These calculated values have been blurred a little, so none is exact

Q: What does approximate HSE06 give for an O-for-N substitution paired with interstitial N in wurtzite AlN (remark: O_N–N_i(-2) has rearranged away from the named sites)?
A: The E_CBM - E(0/-2) is 2.27 eV.

Task: estimate the approximate HSE06 result for a C-for-Al substitution paired with a Si-for-Al substitution in corundum (Al2O3).
Answer: E_CBM - E(+2/+1) 3.85 eV

Task: estimate the approximate HSE06 result for Ga at a substitutional site paired with a Mn interstitial defect in diamond cubic Si [Fd-3m, cubic].
Answer: E_CBM - E(+1/0) 0.14 eV

Q: What does approximate HSE06 give for an Al-for-Sn substitution paired with an O-site vacancy in rutile SnO2 [P42/mnm, tetragonal]?
A: The E_CBM - E(+2/+1) is 3.3 eV.

Task: estimate the approximate HSE06 result for Be on Ga's site next to Mn on Ga's site in wurtzite GaN [P63mc].
Answer: E_CBM - E(+1/0) 2.37 eV

Task: estimate the approximate HSE06 result for an As-for-Ge substitution paired with a Si-for-Ge substitution in argutite (GeO2).
Answer: E_CBM - E(+1/-1) 0.49 eV